Rough figures, taken from calculations and perturbed at random

- monoclinic hafnium dioxide (P21/c), S incorporated on the O sublattice neighboring Sr incorporated on the Hf sublattice: approximate HSE06 transition level ε(+2/0) measured from the VBM 2.24 eV